# Output of a DFT surrogate for known or invented materials

Task: estimate the ML-r2SCAN+U result for monoclinic InV(AsO₄)₂ [C2/m, #12].
Answer: C44 58.5 GPa

Q: What does ML-r2SCAN give for rhombohedral LaTa₂Si [R3̄m, #166]?
A: The R(450 nm) is 51.3 %.